Rough figures, taken from calculations and perturbed at random.

Estimated conduction band discontinuity ΔEc (positive if higher in the top layer) for MgBr2 on Mo0.25W0.75Se2 (approximate r²SCAN+rVV10 with HSE06 band edges): 1.63 eV.
The approximate r²SCAN+rVV10 with HSE06 band edges result for the conduction band discontinuity ΔEc (positive if higher in the top layer) of monolayer GaSe stacked on monolayer GeBi2Te4 is about 1.10 eV.
Note that the approximate HSE06 complex binding energy (isolated defects minus complex) for neutral defects for a defect pair of substitutional P on the Si site and substitutional B on the Si site in beta-trisilicon tetranitride is about 4.55 eV.
Applied to the GaSb/Al0.8125Ga0.1875Sb heterojunction, strained to GaSb (001), approximate HSE06 with spin–orbit coupling gives the conduction band discontinuity ΔEc (positive if higher in the second layer) as about 0.4 eV.
What does approximate r²SCAN (Ansatz, on a learned potential's structure, mesh ang: 45) give for the segregation energy normalised per defect of the Cu Σ5(100) twist GB containing a vacancy at the expanded site? about -0.51 eV.
Approximate r²SCAN+rVV10 work of separation W_sep for a film of R-3 ZnTiO3 (0001) on F-43m BN (111)B: about 2.32 J/m2.
At the approximate r²SCAN+rVV10 with HSE06 band edges level, the valence band discontinuity ΔEv (positive if higher in the bottom layer) for monolayer WSeS stacked on monolayer PtTe2 (remark: this method failed a lab check: barrier for holes) is 1.52 eV.
